Machine-learning estimates, not calculations

{"formula": "gallium(III) nitride", "case": "O–Cr defect pair (O(N)–Cr(i))", "xc": "ML-DFT-HSE06", "remark": "shallow levels aren't counted", "transition level below conduction band (+2/+1) [eV]": 1.27}
{"formula": "4H-carborundum", "case": "Ga at the C position next to vanadium at the Si position", "xc": "ML-estimated DFT-HSE06", "binding energy (positive if they attract) (between neutral defects) [eV]": 1.52}